Learned estimates of DFT results for known or invented materials (not first-principles results).

At the ML-r2SCAN with hybrid band edges level, the a-Nd0.7Ga0.3O1.5/GaN heterojunction (remark: a learned potential made the glass; this method failed a lab check; 4f levels left out) shows an electron barrier of 1.31 eV.
At the ML-r2SCAN with hybrid band edges level, amorphous Dy0.6Al0.4O1.5 on monolayer WSe2 (remark: a learned potential made the glass; this method failed a lab check; 4f levels left out) shows an electron barrier of 2.42 eV.
At the ML-r2SCAN with hybrid band edges level, the a-B0.7Al0.3O1.09N0.27/4H-SiC heterojunction (remark: a learned potential made the glass; this method failed a lab check) shows an electron barrier of 2.49 eV.
According to ML-r2SCAN with hybrid band edges, the a-Hf0.7B0.3O1.85/4H-SiC heterojunction (remark: a learned potential made the glass; this method failed a lab check) has an electron barrier of 1.25 eV.
At the ML-r2SCAN with hybrid band edges level, the a-Ba0.9Si0.1O2.45/GaN heterojunction (remark: a learned potential made the glass; this method failed a lab check) shows an electron barrier of 1.63 eV.
At the ML-r2SCAN with hybrid band edges level, amorphous Hf0.9Nd0.1O1.95 on GaN (remark: a learned potential made the glass; this method failed a lab check; 4f levels left out) shows an electron barrier of 1.86 eV.
According to ML-r2SCAN with hybrid band edges, amorphous Sc2Sn2O7 on GaN (remark: a learned potential made the glass; this method failed a lab check) has an electron barrier of -0.01 eV.
According to ML-r2SCAN with hybrid band edges, the a-P2Si2O9/Ge heterojunction (remark: a learned potential made the glass; this method failed a lab check) has an electron barrier of 4.47 eV.
According to ML-r2SCAN with hybrid band edges, the a-Hf0.9Sc0.1O1.95/InP heterojunction (remark: a learned potential made the glass; this method failed a lab check) has an electron barrier of 2.65 eV.
At the ML-r2SCAN with hybrid band edges level, the a-Al0.5Si0.5O0.39N0.91/Ge heterojunction (remark: a learned potential made the glass; this method failed a lab check) shows an electron barrier of 2.56 eV.
According to ML-r2SCAN with hybrid band edges, the a-PAsO5/Si heterojunction (remark: a learned potential made the glass; this method failed a lab check) has an electron barrier of 2.21 eV.
At the ML-r2SCAN with hybrid band edges level, the a-Zr0.9Hf0.1O2/Ge7Sn heterojunction (remark: a learned potential made the glass; this method failed a lab check) shows an electron barrier of 2.54 eV.
According to ML-r2SCAN with hybrid band edges, the a-Y0.6In0.4O1.5/4H-SiC heterojunction (remark: a learned potential made the glass; this method failed a lab check) has an electron barrier of -1.25 eV.
According to ML-r2SCAN with hybrid band edges, the a-LaO1.29N0.14/GaN heterojunction (remark: a learned potential made the glass; this method failed a lab check) has an electron barrier of 1.16 eV.
According to ML-r2SCAN with hybrid band edges, the a-Nb0.6Y0.4O2.1/GaN heterojunction (remark: a learned potential made the glass; this method failed a lab check) has an electron barrier of 1.04 eV.
According to ML-r2SCAN with hybrid band edges, the a-Be0.7Si0.3O1.3/Si heterojunction (remark: a learned potential made the glass; this method failed a lab check) has an electron barrier of 2.59 eV.
According to ML-r2SCAN with hybrid band edges, the a-Ga2Ti2O7/GaP heterojunction (remark: a learned potential made the glass; this method failed a lab check) has an electron barrier of 0.45 eV.
According to ML-r2SCAN with hybrid band edges, the a-Zn0.6B0.4O0.73N0.31/4H-SiC heterojunction (remark: a learned potential made the glass; this method failed a lab check) has an electron barrier of -0.23 eV.
According to ML-r2SCAN with hybrid band edges, the a-Mg0.8Nb0.2O1.11N0.12/1L MoSe2 heterojunction (remark: a learned potential made the glass; this method failed a lab check) has an electron barrier of 2.29 eV.
At the ML-r2SCAN with hybrid band edges level, the a-Hf0.6Pr0.4O1.31N0.33/4H-SiC heterojunction (remark: a learned potential made the glass; this method failed a lab check; 4f levels left out) shows an electron barrier of 0.24 eV.
According to ML-r2SCAN with hybrid band edges, the a-Ti0.6Sc0.4O1.8/1L WS2 heterojunction (remark: a learned potential made the glass; this method failed a lab check) has an electron barrier of 0.63 eV.
At the ML-r2SCAN with hybrid band edges level, the a-Hf0.7Tb0.3O1.35N0.34/InP heterojunction (remark: a learned potential made the glass; this method failed a lab check; 4f levels left out) shows an electron barrier of 2.22 eV.
According to ML-r2SCAN with hybrid band edges, the a-Hf0.8P0.2O1.8N0.2/InGaAs2 heterojunction (remark: a learned potential made the glass; this method failed a lab check) has an electron barrier of 3.06 eV.
According to ML-r2SCAN with hybrid band edges, the a-Sc2Zn2O5/4H-SiC heterojunction (remark: a learned potential made the glass; this method failed a lab check) has an electron barrier of -0.48 eV.
According to ML-r2SCAN with hybrid band edges, the a-Al0.6Ta0.4O1.63N0.18/1L WS2 heterojunction (remark: a learned potential made the glass; this method failed a lab check) has an electron barrier of 1.11 eV.
According to ML-r2SCAN with hybrid band edges, amorphous Si0.7Ti0.3O2 on GaP (remark: a learned potential made the glass; this method failed a lab check) has an electron barrier of 1.47 eV.
According to ML-r2SCAN with hybrid band edges, the a-TbO0.91P0.39/GaAs heterojunction (remark: a learned potential made the glass; this method failed a lab check; 4f levels left out) has an electron barrier of 1.24 eV.
At the ML-r2SCAN with hybrid band edges level, the a-Al0.7Zr0.3O1.2N0.3/1L MoS2 heterojunction (remark: a learned potential made the glass; this method failed a lab check) shows an electron barrier of 1.92 eV.
According to ML-r2SCAN with hybrid band edges, the a-Zn0.8Ta0.2O1.3/GaN heterojunction (remark: a learned potential made the glass; this method failed a lab check) has an electron barrier of 0.28 eV.
According to ML-r2SCAN with hybrid band edges, the a-Ge0.6Zn0.4O1.6/GaN heterojunction (remark: a learned potential made the glass; this method failed a lab check) has an electron barrier of 0.62 eV.
At the ML-r2SCAN with hybrid band edges level, the a-Sn0.7P0.3O2.15/GaN heterojunction (remark: a learned potential made the glass; this method failed a lab check) shows an electron barrier of -0.17 eV.
According to ML-r2SCAN with hybrid band edges, the a-Ba0.7Nb0.3O1.45/Si heterojunction (remark: a learned potential made the glass; this method failed a lab check) has an electron barrier of 1.20 eV.